Machine-learned estimates follow: all values approximate what the named method would give, and none is a calculation or measurement. Some random noise has been added.

System: Ru(0001) in contact with Ti-ended PbTiO3(100) (tetragonal perovskite structure) across an interface containing an amount of C equivalent to 0.15 ML (remark: this method failed a lab check: a work of adhesion's change between two substrates); functional: ML-r2SCAN+rVV10; relaxed work of separation (cost per unit area of detaching the film, with the impurity on the more favourable face): 1.64 J/m2.
In the case of In(101) bonded to rock salt-type HfN(001) with 13.4 F atoms per square nanometre in between (remark: this method has passed no lab check, and failed one on pairs that react), the work of separation from ML-r2SCAN+rVV10 is 0.7 J/m2.
Entry for a single CInV defect in Si (remark: all defects neutral): ML-HSE06 total vacancy-dopant binding energy = 2.45 eV.
Based on ML-HSE06, the defect binding energy (pair and separate parts all uncharged, positive means bound) for silicon containing one Zr atom in an interstitial position and Cu at an interstitial site as nearest neighbours is estimated at 0.54 eV.
ML-HSE06 trapping energy (energy released when the neutral cluster binds one more neutral interstitial) for the O interstitial added to a complex of one vacancy and one Sb on adjoining lattice sites in germanium: 1.79 eV.
What does ML-HSE06 give for the incremental interstitial binding energy of the defect in Si (Fd-3m) made by adding the S interstitial to the Se2V cluster (remark: all defects neutral)? 3.8 eV.
Using ML-HSE06, we find that the association energy (energy released on pairing, with all species neutral) for the nearest-neighbour configuration of substitutional Au on the Ge site and the Al_Si substitutional defect in SiGe, ordered as zinc blende (the real alloy is random) is 0.6 eV.
Method: ML-HSE06; property: defect-defect binding energy; structure: As substituting for C and Re on the Si sublattice in adjacent positions in the 4H-SiC lattice (remark: all defects neutral); value: 3.6 eV.
For reference, the ML-r2SCAN work of separation for a layer of Pd(001) on a substrate of Sr-ended SrSnO3(010) (orthorhombic perovskite structure) with 1.2e15 atoms/cm² of Mg sandwiched between them (remark: not checked against measurements) is 1.1 J/m².
ML-r2SCAN interface segregation energy (referenced to the dopant inside the semiconductor, negative if the best interface site attracts it) for As substituting for Si located at the SiGe(001)/Hf boundary (remark: an idealized interface): -1.34 eV.
With exchange and correlation described by ML-HSE06, the neutral complex binding energy for one Ca atom in place of a host Ga atom adjacent to Br at a site normally held by P in GaP is about 3.0 eV.
In this work, the neutral-pair binding energy (positive when the pair is more stable than its separate neutral parts) for zinc-blende BAs with interstitial F sitting right next to one Cd atom in place of a host B atom at the ML-HSE06 level is 0.9 eV.
The segregation energy (energy change on moving the dopant from inside the semiconductor to its most stable interface site) obtained with ML-r2SCAN for the H_i defect at the interface between Gd3Si5 and Si(110) (remark: an idealized interface) is about -1.4 eV.
The ML-HSE06 defect-defect binding energy for the nearest-neighbour pair of the Bi_N substitutional defect and substitutional Be on the Al site in wurtzite AlN (remark: all defects neutral) is about 3.0 eV.
In this work, the best-site segregation energy (interface minus semiconductor interior) for an interstitial Pt atom placed at the PtGe-on-Si(111) interface (remark: an idealized interface) at the ML-r2SCAN level is -1.46 eV.
